Machine-learning estimates, not calculations

anatase TiO2 (I41/amd), Co interstitial beside Si at a Ti site by ML-estimated HSE06 => Fermi-level-dependent binding energy at the conduction band's bottom 0.24 eV
2H-WSe2 (P63/mmc), Hf_W-Nb_W complex by estimated HSE06 => binding energy at E_F = the valence band's top 0.1 eV
α-Al2O3, Al at an O site paired with substitutional Re on the Al sublattice by ML-predicted HSE06 => binding energy (positive if they attract) (Fermi level at the valence band's top) -4.15 eV
polar orthorhombic HfO2, nearest-neighbor pair of interstitial iron and arsenic replacing an oxygen atom by ML-predicted HSE06 => E_B (neutral) 1.92 eV
h-BN (P63/mmc), single Hf atom replacing B in the first coordination shell of Y substituting for B by ML-estimated HSE06 => binding energy associated with Hf_B(-1) + Y_B(0) → Hf_B–Y_B(-1) 1.14 eV
wurtzite GaN, Al_Ga-Sr_Ga complex by surrogate HSE06 => binding energy (positive if they attract) (between neutral defects) 0.13 eV
wurtzite AlN, Zn_Al-Zn_Al pair by estimated HSE06 => binding energy for Zn_Al(0) + Zn_Al(+1) → Zn_Al–Zn_Al(+1) 0.19 eV
rhombohedral LaAlO3 (R-3c), first-neighbour pair formed by Y occupying one La site and one Ni atom in an interstitial position by surrogate HSE06 => binding energy, neutral complex from neutral partners 0.24 eV
wurtzite ZnO (P63mc), Al_Zn-Fe_Zn pair by estimated HSE06 => complex binding energy with E_F at the conduction band's bottom 0.04 eV
zinc-blende ZnSe, Ge replacing a Zn atom beside substitutional B on the Zn sublattice by estimated HSE06 => charge-neutral pair binding energy 0.4 eV
3C-SiC, nearest-neighbour configuration of the Au_C substitutional defect and the Cr_i defect by estimated HSE06 => binding energy (positive if they attract) (Au_C(0) + Cr_i(+2) → Au_C–Cr_i(+2)) 1.95 eV
beta-Ga2O3 (C2/m), one Cl atom in an interstitial position and an interstitial H atom side by side by ML-predicted HSE06 => charge-neutral pair binding energy 1.57 eV
zinc-blende GaAs, Si on Ga's site next to Te on As's site by ML-estimated HSE06 => binding energy (positive if they attract) (Fermi level at the conduction band's bottom) -0.25 eV
Cu2O (Pn-3m), Mo on Cu's site next to interstitial Na by ML-HSE06 => binding energy of the 0 complex 0.15 eV
HfZrO4 (Pc), Sc_Hf-Y_Zr pair, an ordered alloy by ML-predicted HSE06 => defect-pair binding energy for Sc_Hf(-1) + Y_Zr(-1) → Sc_Hf–Y_Zr(-2) -0.14 eV
quartz (SiO2) (P3221), F_i-Fe_i pair by ML-HSE06 => complex binding energy with E_F at mid-gap 1.57 eV
Si-I, complex of Au substituting for Si and Pt at a Si site by surrogate HSE06 => complex binding energy for total charge +1 1.4 eV
C-type Sc2O3, complex of Zr in place of one Sc atom and a N_i interstitial by ML-estimated HSE06 => binding energy (positive if they attract) (Zr_Sc(+1) + N_i(-2) → Zr_Sc–N_i(-1)) 1.02 eV
B1 MgO, nearest-neighbor pair of yttrium on the magnesium site and nitrogen substituting for oxygen by estimated HSE06 => binding energy of the pair in charge state +1 0.08 eV
beta-Si3N4 (P63/m), first-neighbour pair formed by an interstitial K atom and a single P atom replacing N by surrogate HSE06 => complex binding energy for total charge +2 -0.28 eV
orthorhombic Si2N2O, Hf on the Si site next to Mo in place of one Si atom by estimated HSE06 => binding energy (attraction positive) for Hf_Si(-1) + Mo_Si(-1) → Hf_Si–Mo_Si(-2) 0.5 eV
monoclinic ZrO2, Ba on Zr's site next to Hf on Zr's site by estimated HSE06 => binding energy (positive if they attract) (between neutral defects) 0.04 eV
ceria (CeO2) (Fm-3m), La on Ce's site next to Ti on Ce's site by ML-estimated HSE06 => binding energy (positive if they attract) (La_Ce(-1) + Ti_Ce(-1) → La_Ce–Ti_Ce(-2)) 0.17 eV
germanium, one Na atom in an interstitial position directly beside the Sn_Ge substitutional defect by estimated HSE06 => binding energy (Fermi level at the conduction band's bottom) 0.04 eV